Machine-learning estimates, not calculations

According to ML-predicted r2SCAN+rVV10, Fm-3m HfN(100) on P6/mmm ScB2(0001) has an ideal work of separation of 4.02 J m-2. According to ML-predicted r2SCAN+rVV10, Fd-3m YRh2(110) on P4/nmm ZrSiSe(001) has an ideal work of separation of 1.72 J m-2. At the ML-predicted r2SCAN+rVV10 level, a film of Fm3̄m Co₂FeAl(110) on F4̄3m InSb(110) (remark: this method failed a lab check: work of separation) shows an ideal work of separation of 1.82 J m-2. According to ML-predicted r2SCAN+rVV10, an Al(111) coating on β-gallia-type Ga₂O₃(100) (remark: this method failed a lab check: a work of adhesion's change between two substrates) has an ideal work of separation of 0.81 J m-2. According to ML-predicted r2SCAN+rVV10, a film of P6̄m2 ZrTe(101̄1) on R3̄m SrSn₂As₂(0001) has an ideal work of separation of 1.13 J m-2. According to ML-predicted r2SCAN+rVV10, an Au(111) coating on MgCO₃(101̄4) (remark: this method failed a lab check: a work of adhesion's change between two substrates) has an ideal work of separation of 0.45 J m-2. At the ML-predicted r2SCAN+rVV10 level, a film of I4/mmm NbPd₃(101) on I4̄2d CuInSe₂(103) (remark: this method failed a lab check: work of separation) shows an ideal work of separation of 2.68 J m-2. According to ML-predicted r2SCAN+rVV10, a Ti(0001) coating on KBr(001) (remark: this method failed a lab check: a work of adhesion's change between two substrates) has an ideal work of separation of 0.59 J m-2. At the ML-predicted r2SCAN+rVV10 level, a film of P6/mmm TiB₂(101̄2) on P3m1 CuScS₂(112̄0) (remark: this method failed a lab check: work of separation) shows an ideal work of separation of 2.72 J m-2. According to ML-predicted r2SCAN+rVV10, a film of I4/mcm Ni₂B(211) on Fm3̄m Ni(111) has an ideal work of separation of 4.49 J m-2. At the ML-predicted r2SCAN+rVV10 level, a film of I4̄2d CuInS₂(110) on Pm3̄m LaAlO₃(110) shows an ideal work of separation of 1.3 J m-2. At the ML-predicted r2SCAN+rVV10 level, a film of I4̄3m Pd₁₆S₇(110) on Im3̄ IrSb₃(110) (remark: this method failed a lab check: work of separation) shows an ideal work of separation of 2.53 J m-2. At the ML-predicted r2SCAN+rVV10 level, a film of R3̄m RbNdSe₂(0001) on Fmmm Rb₂P₃(111) shows an ideal work of separation of 0.3 J m-2. According to ML-predicted r2SCAN+rVV10, an Al(001) coating on TiAl-terminated Ti₃AlC(111) (remark: this method has passed no lab check, and failed one on pairs that react) has an ideal work of separation of 3.27 J m-2. At the ML-predicted r2SCAN+rVV10 level, a film of P6₃/mmc Ta₂GaC(0001) on Fm3̄m TbTe(100) shows an ideal work of separation of 2.19 J m-2. According to ML-predicted r2SCAN+rVV10, a film of P6₃/mcm Sc₅Si₃(101̄0) on C2/m Hf₂Te(001) has an ideal work of separation of 1.93 J m-2.